Surrogate-model predictions

Calculations on Pm-3m ThTe(100) on R-3 Pd20Te7(01-12) with estimated r2SCAN+rVV10 yield a work of separation of 4.17 J/m².
With estimated r2SCAN+rVV10, we obtain for cubic FeRh(110) on a cubic Ti₂C(110) substrate a work of separation of 3.77 J/m².
Calculations on a film of Tl(0001) on In₂O₃(0001) (corundum type) with estimated r2SCAN+rVV10 (remark: this method failed a lab check: a work of adhesion's change between two substrates) yield a work of separation of 1.08 J/m².
With estimated r2SCAN+rVV10, we obtain for a film of Mo(110) on X2 oxyorthosilicate-type Y₂SiO₅(1̄11) (remark: this method failed a lab check: a work of adhesion's change between two substrates) a work of separation of 1.37 J/m².
Calculations on D03 Fe₃Al(100) on a hexagonal Sr(101̄1) substrate with estimated r2SCAN+rVV10 yield a work of separation of 1.81 J/m².
Calculations on cubic SrTl(110) on a cubic Nb₃Pt(110) substrate with estimated r2SCAN+rVV10 yield a work of separation of 2.54 J/m².
Calculations on rhombohedral Ga₂O₃(0001) on a cubic SrO(100) substrate with estimated r2SCAN+rVV10 yield a work of separation of 1.67 J/m².
Calculations on kagome CoSn(202̄1) on a rhombohedral LiPb(101̄1) substrate with estimated r2SCAN+rVV10 yield a work of separation of 1.41 J/m².
With estimated r2SCAN+rVV10, we obtain for P63/mmc Nb2GaC(0001) on Fm-3m AgBr(111) (remark: this method failed a lab check: work of separation) a work of separation of 2.24 J/m².
With estimated r2SCAN+rVV10, we obtain for orthorhombic ZrSi(010) on a CsCl-type YbIn(111) substrate a work of separation of 1.99 J/m².
Calculations on I4/mcm Ta5Ge3(110) on Cmcm CaTi2O4(001) with estimated r2SCAN+rVV10 yield a work of separation of 2.72 J/m².
With estimated r2SCAN+rVV10, we obtain for Fm-3m K2PtCl6(111) on Fd-3m Ge(111) a work of separation of 0.65 J/m².